All values below are estimates from a machine-learned model of what the named method would give, not calculations or measurements. Some random noise has been added.

Question: For substitutional P on the Ge site and Mo at a site normally held by Ge in adjacent positions in the Ge lattice, what is the pair stabilization energy (energy saved by combining two neutral defects into a neutral complex) in ML-HSE06? Answer: 1.68 eV.
In this work, the binding energy (separated minus paired, all defects neutral) for Pt at an interstitial site as a nearest neighbour of Co at an interstitial site in BN (P63/mmc) at the ML-HSE06 level is 2.8 eV.
For the 1NN complex of one Sc atom in place of a host Ge atom with an extra Fe atom between lattice sites in SiGe (F-43m), the binding energy (neutral pair relative to its separate neutral parts, positive if bound) at the ML-HSE06 level of theory is about 1.8 eV.
Method: ML-HSE06; property: binding energy (separated minus paired, all defects neutral); structure: Cu substituting for N and the Pd_i defect side by side in Si2N2O; value: 4.3 eV.
Evaluating the neutral binding energy (referenced to the two isolated neutral defects, positive if pairing is favoured) for a single Hf atom replacing W adjacent to interstitial Na in WS2 (P63/mmc) with ML-HSE06 gives about 1.8 eV.
Within ML-HSE06, the neutral complex binding energy for the Ag_i defect immediately neighbouring one S atom in an interstitial position in anatase TiO2 comes to 1.94 eV.
In the case of Fe(110) in contact with Pd-ended delafossite-type PdCoO2(0001) across an interface containing 2.9 atoms/nm² of P (remark: this method has passed no lab check, and failed one on pairs that react), the impurity-modified work of separation from ML-r2SCAN+rVV10 is 4.7 J/m2.
When interstitial Hf and a substitutional Mo atom on neighbouring sites in germanium is treated with ML-HSE06, the association energy (energy released on pairing, with all species neutral) is 2.1 eV.
The entry for one Bi atom in place of a host Si atom adjacent to substitutional Sr on the Si site in SiGe, ordered as zinc blende (the real alloy is random) records the ML-HSE06 binding energy (drop in energy from two distant neutral defects to one neutral pair) as 0.9 eV.
The entry for substitutional Se on the O site in the first coordination shell of one Zn atom in place of a host Y atom in Y2O3 (remark: all defects neutral) records the ML-HSE06 defect-defect binding energy as about 1.9 eV.
Within the ML-HSE06 approximation, the capture energy (drop in energy on adding one neutral interstitial to the neutral cluster) for an interstitial S atom added to the ZnV complex in germanium takes the value 4.20 eV.
As for Y2SiO5(-111) (X2 oxyorthosilicate structure) coated with W(110), with 11.9 atoms of Cl per square nanometre at the boundary (remark: not checked against measurements), the work of separation (relaxed, with the impurity staying on whichever surface gives the lower energy) with ML-r2SCAN comes out at about 0.6 J/m².
Going by ML-HSE06, the neutral binding energy (referenced to the two isolated neutral defects, positive if pairing is favoured) for the Al_Zn substitutional defect and one Ti atom in an interstitial position on neighbouring sites in zinc-blende ZnS should be 0.2 eV.
